AcK2RbBr6 (P63/m, #176) | ML-r²SCAN+rVV10 | electron band mass: 0.44 m_e